A fitted model's guesses for possibly hypothetical materials (not simulated directly):

- P-3m1 Ho<sub>2</sub>O<sub>2</sub>Se(0001) on top of F-43m BeTe(100), coincidence cell 2: ML-r²SCAN+rVV10 with HSE06 band edges (remark: 4f levels left out) valence offset (film less substrate) -1.2 eV
- Fm-3m KH(100) on top of P-1 Mg<sub>2</sub>V<sub>2</sub>O<sub>7</sub>(001): ML-r²SCAN+rVV10 with HSE06 band edges valence offset (film less substrate) 2.4 eV
- R-3 NaBiO<sub>3</sub>(0001) on top of P-3m1 Er<sub>2</sub>O<sub>2</sub>Se(0001): ML-r²SCAN+rVV10 with HSE06 band edges (remark: 4f levels left out) valence offset (film less substrate) -3.0 eV
- F-43m InAs(110) on top of Pnma YAlO<sub>3</sub>(100), coincidence cell 2: ML-r²SCAN+rVV10 with HSE06 band edges valence offset (film less substrate) 3.4 eV
- F-43m HoNiSb(110) on top of Fd-3m Ge(110), coincidence cell 2: ML-r²SCAN+rVV10 with HSE06 band edges (remark: 4f levels left out) valence offset (film less substrate) -0.2 eV
- P6<sub>3</sub>/mmc InSe(0001) on top of P6<sub>3</sub>mc AlN(10-10): ML-r²SCAN+rVV10 with HSE06 band edges valence offset (film less substrate) 0.9 eV
- P6<sub>3</sub>mc MgTe(11-20) on top of I-42d CuInS<sub>2</sub>(101), coincidence cell 2: ML-r²SCAN+rVV10 with HSE06 band edges valence offset (film less substrate) -0.5 eV
- Fm-3m KF(100) on top of Fm-3m PbSe(100): ML-r²SCAN+rVV10 with HSE06 band edges valence offset (film less substrate) -4.5 eV
- F-43m ScPtSb(100) on top of 4H SiC(0001)A: ML-r²SCAN+rVV10 with HSE06 band edges valence offset (film less substrate) 1.9 eV
- Fm-3m KCl(100) on top of Pc Ag<sub>2</sub>ZnSiS<sub>4</sub>(010): ML-r²SCAN+rVV10 with HSE06 band edges valence offset (film less substrate) -1.7 eV
- R-3m Ba<sub>3</sub>P<sub>2</sub>O<sub>8</sub>(0001) on top of Cmcm CaSO<sub>4</sub>(100): ML-r²SCAN+rVV10 with HSE06 band edges valence offset (film less substrate) 2.2 eV
- R-3m Sr3P2O8 (0001)/I-42m Cu2ZnGeS4 (110): ML-r²SCAN+rVV10 with HSE06 band edges valence offset (film less substrate) -1.0 eV
- I4/mmm Bi<sub>2</sub>O<sub>2</sub>Te(101) on top of P4<sub>2</sub>/mnm SnO<sub>2</sub>(110): ML-r²SCAN+rVV10 with HSE06 band edges valence offset (film less substrate) 3.2 eV
- P6<sub>3</sub>/mmc Sc<sub>2</sub>O<sub>2</sub>S(0001) on top of F-43m AlP(100): ML-r²SCAN+rVV10 with HSE06 band edges valence offset (film less substrate) -1.2 eV
- Fmmm Rb<sub>2</sub>P<sub>3</sub>(011) on top of R-3m KLaTe<sub>2</sub>(10-14): ML-r²SCAN+rVV10 with HSE06 band edges valence offset (film less substrate) 0.8 eV
- P2<sub>1</sub>/c La<sub>2</sub>SiO<sub>5</sub>(10-1) on top of Pmn2<sub>1</sub> Te<sub>2</sub>SO<sub>7</sub>(010): ML-r²SCAN+rVV10 with HSE06 band edges valence offset (film less substrate) 2.5 eV
- P2<sub>1</sub>/m Bi<sub>2</sub>In<sub>4</sub>S<sub>9</sub>(001) on top of Pnma Ca<sub>2</sub>Ge(011): ML-r²SCAN+rVV10 with HSE06 band edges valence offset (film less substrate) -2.0 eV
- P63mc CdS(11-20) on P-3m1 ZrS2(0001): ML-r²SCAN+rVV10 with HSE06 band edges valence offset (film less substrate) 0.4 eV
- Pm-3m CsCl(110) on top of F-43m InP(100), coincidence cell 2: ML-r²SCAN+rVV10 with HSE06 band edges valence offset (film less substrate) -2.8 eV
- Fm-3m PbS(100) on top of P4/nmm CaHI(001), coincidence cell 2: ML-r²SCAN+rVV10 with HSE06 band edges valence offset (film less substrate) 2.4 eV
- R-3m Sb<sub>2</sub>Te<sub>3</sub>(0001) on top of Fd-3m Ge(111): ML-r²SCAN+rVV10 with HSE06 band edges valence offset (film less substrate) -0.2 eV
- P-62m NaO(10-10) on top of F-43m CdTe(110): ML-r²SCAN+rVV10 with HSE06 band edges valence offset (film less substrate) -0.9 eV
- Pm-3m KMgH<sub>3</sub>(110) on top of 4H SiC(11-20): ML-r²SCAN+rVV10 with HSE06 band edges valence offset (film less substrate) -1.4 eV
- Fm-3m GeTe(110) on top of I4/mmm Na<sub>4</sub>OI<sub>2</sub>(001): ML-r²SCAN+rVV10 with HSE06 band edges valence offset (film less substrate) 1.1 eV